Rough figures, taken from calculations and perturbed at random

## HfO2 in Pca21, V_O vacancy next to a H_i interstitial
approximate HSE06 results
remark: the atom fills the vacancy
pair binding energy (v_O(0) + H_i(+1) → v_O–H_i(+1)): 3.09 eV

## 4H-SiC, Mg_Si-O_i pair
approximate HSE06 results
fixed-charge binding energy (q = -2): 0.57 eV